Properties predicted by machine learning for known or invented materials (not calculations)

Calculations on the (11-21) surface of Sc<sub>4</sub>FeCo<sub>3</sub>SnB<sub>3</sub> [P6/mmm] with ML-GGA-PBEsol yield a vacuum work function of 3.9 eV.